{"formula": "junction between AlAsSb (68.75% Sb) and CdSSe (43.75% Se) grown on CdSe(110)", "xc": "ML-HSE06 + SOC", "remark": "this method failed a lab check", "ΔE_c (CdS0.5625Se0.4375 relative to AlAs0.3125Sb0.6875) [eV]": -1.16}
{"formula": "junction between GaSb and CdMgSe (31.25% Cd) grown on In0.75Al0.25As(001)", "xc": "ML-HSE06 + SOC", "remark": "this method failed a lab check", "ΔE_c (Cd0.3125Mg0.6875Se relative to GaSb) [eV]": -0.20}